These calculated values have been blurred a little, so none is exact

Calculations on the nearest-neighbour pair of one Al atom in place of a host Hf atom and N on the O sublattice in HfO2 (Pca21) with approximate HSE06 yield a pair binding energy (Al_Hf(-1) + N_O(0) → Al_Hf–N_O(-1)) of -0.03 eV.

With approximate HSE06, we obtain for the Ge_Zr-V_Zr complex in monoclinic ZrO2 (P21/c) (remark: the host may rearrange around Ge_Zr–v_Zr(-2); the host may rearrange around v_Zr(-2); v_Zr can rearrange into a lower defect) a binding energy (positive if they attract) (Ge_Zr(0) + v_Zr(-2) → Ge_Zr–v_Zr(-2)) of 1.28 eV.

Calculations on a vacancy of O next to interstitial H in Hf0.5Zr0.5O2 in hafnia's polar orthorhombic form, with Hf and Zr in alternate (001) planes with approximate HSE06 (remark: the atom fills the vacancy) yield a binding energy (positive if they attract) (v_O(0) + H_i(+1) → v_O–H_i(+1)) of 2.35 eV.

Calculations on the Ti_Ga substitutional defect and substitutional Si on the Ga site side by side in β-Ga2O3 with approximate HSE06 yield a transition level above valence band (+2/+1) of 3.41 eV.